SbNOF6 (I213) / ML-r2SCAN+rVV10 / effective mass of a hole (m*h): 23.8 m₀
GaBiLa2S6 (No. 11), (20-1) surface, from the bulk band edges / ML-r2SCAN+rVV10 / IP: 5.77 eV